| compound | symmetry | system | functional | remark | result |
|---|---|---|---|---|---|
| SnTa2O6 | C2/c | Th on O's site, in the growth that favours it most | ML-r2SCAN with HSE06 band edges | further charges may be stable | formation energy with Fermi level in mid gap 4.72 eV |
| SrTe(100) (Fm-3m) covered by GaN(10-10) (P6_3mc) | - | - | ML-r2SCAN+rVV10 with HSE06 band edges | - | valence offset (film less substrate) -1.15 eV |
| tetragonal NdPt2B2 | I4/mmm, tetragonal | - | ML-r2SCAN meta-GGA | - | bulk modulus 182 GPa |
| hexagonal Ti4GeC2Sb | P-6m2, hexagonal | - | ML-r2SCAN meta-GGA | - | resistivity at 300 K 20.7 μΩ cm |
| monoclinic PbCoGeO4 | P2_1, monoclinic | - | ML-r2SCAN+U | - | predicted band gap 2.98 eV |
| ZnO(11-20) (P6_3mc) covered by RbTbS2(10-14) (R-3m) | - | - | ML-r2SCAN+rVV10 with HSE06 band edges | 4f levels left out | valence offset (film less substrate) 0.91 eV |
| GaP(100) covered by ScB2 | - | - | ML-r2SCAN meta-GGA | - | interface energy 0.73 J/m² |
| Pd(111) coating on K-terminated cubic perovskite-structured KMgF3(001) | - | - | ML-r2SCAN+rVV10 with HSE06 band edges | - | electron barrier 5.92 eV |